* AgZn/β-Ga₂O₃(2̄01) Schottky junction: ML-r2SCAN with HSE06 band edges (remark: this method failed a lab check) n-type barrier height 0.5 eV
* Ba₂Th₃S₄O₄(100) surface (C2/m): ML-r2SCAN valence band maximum below the vacuum level 4.9 eV
* F-43m BP(110) on Pnma CaZrO3(100): ML-r2SCAN+rVV10 (remark: this method failed a lab check) ideal work of separation 1.9 J/m²
* Y₃AsPSe (Immm): ML-HSE06 predicted E_gap 0.0 eV
* amorphous lanthanum-arsenic-tellurium (22 at.% La, 46 at.% As and 32 at.% Te): ML-r2SCAN (remark: a learned potential made the glass) dielectric constant κ (static) 24
* CdBeTe2 (I-42d): ML-HSEsol low-frequency dielectric constant 9
* face-centered cubic Pd, single molybdenum impurity atom: ML-r2SCAN solution energy E_sol (elemental solute reference) -0.7 eV
* Mg₂Rh₃Si (P6₃/mmc): ML-r2SCAN shear modulus μ 62 GPa
* RbTl₂TiH₆ (P1̄): ML-r2SCAN+U+rVV10 m_h* 3 m_e
* Hf₈Pt (I4/mmm): ML-r2SCAN B_0 116 GPa
* fcc Zn, single indium impurity atom: ML-r2SCAN solution energy E_sol (elemental solute reference) 0.5 eV
* OsAl₂(001) (I4/mmm) deposited on BaO(100) (Fm3̄m): ML-r2SCAN+rVV10 (remark: this method failed a lab check) ideal work of separation 1.3 J/m²
* a-Na₃₁.₄Hf₁₇.₆O₅₁: ML-r2SCAN+rVV10 (remark: a learned potential made the glass) energy of formation ΔE_f -2.8 eV/atom
* Hf₆V₂GaN₆(101) surface (P4/nmm): ML-r2SCAN workfunction 3.2 eV
* Ge₀.₄₃₇₅Si₀.₅₆₂₅/Ge₀.₃₁₂₅Si₀.₆₈₇₅ (substrate: Si₀.₇₈₁₂₅Ge₀.₂₁₈₇₅(110)): ML-HSE06 + spin-orbit coupling (remark: this method failed a lab check) conduction band offset (Si₀.₆₈₇₅Ge₀.₃₁₂₅ relative to Si₀.₅₆₂₅Ge₀.₄₃₇₅) 0.0 eV
* K₂TiTe₃O₁₂ (R3̄m): ML-r2SCAN m_h* 2.8 m_e
* Ag3PO4 (P-43n), Ag migration by the interstitial mechanism, charge: 1, path: the easiest: ML-HSE06 on a learned potential's paths diffusion energy barrier 0.0 eV
* GaAs0.125Sb0.875/GaAs0.25Sb0.75 on In0.125Al0.875As(001): ML-HSE06 + spin-orbit coupling (remark: this method failed a lab check) valence band offset (GaAs₀.₁₂₅Sb₀.₈₇₅ relative to GaAs₀.₂₅Sb₀.₇₅) 0.1 eV
* Zr₅Si₃/CdSe(101̄0) Schottky junction: ML-r2SCAN interfacial energy -0.2 J/m²
* amorphous Zr64Co22Ta14: ML-r2SCAN (remark: a learned potential made the glass) density 8.2 g/cm3
* MgRh/c-BN(001) Schottky junction: ML-r2SCAN with HSE06 band edges (remark: this method failed a lab check) n-type barrier height 3.5 eV
* RbMn(GeO₃)F (P6̄c2): ML-r2SCAN+U and HSE06 ε_∞ 2.6
* a-Ta₁₃.₉Ti₁₀.₄Sc₇.₃Zr₃.₁O₅₁N₁₄.₄: ML-r2SCAN+rVV10 (remark: a learned potential made the glass) energy of formation ΔE_f -2.9 eV/atom
* ZnAlAsSe (R3m): ML-r2SCAN m_h* 0.5 m_e
* Er2Al3N5 (R-3m): ML-r2SCAN (remark: 4f levels left out) predicted E_gap 1.0 eV
* amorphous Si56Hf33La11 oxynitride with 14% N: ML-r2SCAN+rVV10 (remark: a learned potential made the glass) energy of formation ΔE_f -3.0 eV/atom
* Hg₇Cd₅ (P3̄m1): ML-r2SCAN formation energy 0.0 eV/atom
* Al₂O₃–largely disordered Ca₃Ba interface, with 4.5 interfacial O atoms per nm²: ML-r2SCAN (remark: a learned potential made the glass) unrelaxed work of separation 2.6 J/m²
* Sr₄Mg₃Zn₅N₈ (P3m1): ML-HSE06 (remark: without LO-TO splitting) highest-frequency Γ mode without LO–TO splitting 620 1/cm
* LaNbSe₄(111̄) surface (P2): ML-r2SCAN+rVV10 surface energy σ 0.5 J/m²
* Ca6SmGa10Rh3Au12 (P1): ML-r2SCAN shear modulus μ 29 GPa
* Mg₈Co₃Si₃Rh₆W₃ (I4/mmm): ML-r2SCAN Drude plasma energy ħΩ_p 3.0 eV